Output of a DFT surrogate for known or invented materials (not calculations)

Crystal; Method; Remark; Effective work function (EWF) [eV]
crystalline ReZr on amorphous Al2O3; ML-r2SCAN meta-GGA; "a learned potential made the glass; this method failed a lab check"; 3.7
crystalline MoAlN2 gate electrode on HfO2, with 2 O/nm² at the interface; ML-r2SCAN meta-GGA; "a learned potential made the glass; this method failed a lab check"; 4.2
crystalline BaC gate electrode on Al2O3; ML-r2SCAN meta-GGA; "a learned potential made the glass; this method failed a lab check"; 3.3
Ni3Ta gate electrode on Al2O3; ML-r2SCAN meta-GGA; "a learned potential made the glass; this method failed a lab check"; 4.2
crystalline NbW on amorphous ZrO2 with 7 O/nm² between them; ML-r2SCAN meta-GGA; "a learned potential made the glass; this method failed a lab check"; 4.1
AuGa on amorphous HfO2 with 2 O/nm² between them; ML-r2SCAN meta-GGA; "a learned potential made the glass; this method failed a lab check"; 4.5
RhCu on amorphous HfO2; ML-r2SCAN meta-GGA; "a learned potential made the glass; this method failed a lab check"; 4.4
Ni3In gate electrode on HfSiO4, with 4.5 O/nm² at the interface; ML-r2SCAN meta-GGA; "a learned potential made the glass; this method failed a lab check"; 5.1
Tc3Ag gate electrode on ZrO2; ML-r2SCAN meta-GGA; "a learned potential made the glass; this method failed a lab check"; 4.1
Al3Mg gate electrode on HfO2, with 2 O/nm² at the interface; ML-r2SCAN meta-GGA; "a learned potential made the glass; this method failed a lab check"; 3.4
crystalline HfMoN2 gate electrode on Al2O3, with 4.5 O/nm² at the interface; ML-r2SCAN meta-GGA; "a learned potential made the glass; this method failed a lab check"; 5.0
crystalline CdNb gate electrode on HfSiO4; ML-r2SCAN meta-GGA; "a learned potential made the glass; this method failed a lab check"; 4.0
Pt3Ga on amorphous Al2O3 with 2 O/nm² between them; ML-r2SCAN meta-GGA; "a learned potential made the glass; this method failed a lab check"; 5.5
crystalline Mg3VN4 gate electrode on Al2O3; ML-r2SCAN meta-GGA; "a learned potential made the glass; this method failed a lab check"; 3.7
IrSc gate electrode on Al2O3; ML-r2SCAN meta-GGA; "a learned potential made the glass; this method failed a lab check"; 3.6
MoHf on amorphous Al2O3; ML-r2SCAN meta-GGA; "a learned potential made the glass; this method failed a lab check"; 3.7
Tc3Mo gate electrode on Al2O3; ML-r2SCAN meta-GGA; "a learned potential made the glass; this method failed a lab check"; 4.1
crystalline Ta3NbC4 gate electrode on ZrO2; ML-r2SCAN meta-GGA; "a learned potential made the glass; this method failed a lab check"; 3.9
Ti3Nb gate electrode on SiO2; ML-r2SCAN meta-GGA; "a learned potential made the glass; this method failed a lab check"; 3.8
crystalline Ta3AlC4 gate electrode on ZrO2, with 4.5 O/nm² at the interface; ML-r2SCAN meta-GGA; "a learned potential made the glass; this method failed a lab check"; 3.8
Co3Ni gate electrode on ZrO2; ML-r2SCAN meta-GGA; "a learned potential made the glass; this method failed a lab check"; 4.4
crystalline NbC gate electrode on SiO2; ML-r2SCAN meta-GGA; "a learned potential made the glass; this method failed a lab check"; 4.1
TlTi gate electrode on HfO2; ML-r2SCAN meta-GGA; "a learned potential made the glass; this method failed a lab check"; 3.7
largely disordered Co3Ta gate electrode on HfSiO4; ML-r2SCAN meta-GGA; "a learned potential made the glass; this method failed a lab check"; 4.3
Hf3Ti gate electrode on ZrO2; ML-r2SCAN meta-GGA; "a learned potential made the glass; this method failed a lab check"; 3.7
crystalline W3AgN4 gate electrode on ZrO2; ML-r2SCAN meta-GGA; "a learned potential made the glass; this method failed a lab check"; 4.2
ZrRu on amorphous HfO2; ML-r2SCAN meta-GGA; "a learned potential made the glass; this method failed a lab check"; 3.7
PdSr gate electrode on ZrO2; ML-r2SCAN meta-GGA; "a learned potential made the glass; this method failed a lab check"; 3.6
crystalline HfN gate electrode on HfO2; ML-r2SCAN meta-GGA; "a learned potential made the glass; this method failed a lab check"; 3.5
Ti3Co gate electrode on ZrO2; ML-r2SCAN meta-GGA; "a learned potential made the glass; this method failed a lab check"; 3.7
InZr on amorphous HfSiO4; ML-r2SCAN meta-GGA; "a learned potential made the glass; this method failed a lab check"; 4.1
Mo3La gate electrode on Al2O3; ML-r2SCAN meta-GGA; "a learned potential made the glass; this method failed a lab check"; 3.4